Estimated by a model fitted to DFT

{"formula": "film of rhombohedral LaCuO3 (01-12) on orthorhombic FeP2 (101)", "xc": "surrogate r2SCAN+rVV10", "remark": "this method failed a lab check: work of separation", "interfacial work of separation [J/m²]": 3.99}